These calculated values have been blurred a little, so none is exact

compound; space group; system; theory; complex binding energy for total charge 0 [eV]
polar orthorhombic HfO2; Pca21; F_O-La_Hf complex; approximate HSE06; 0.12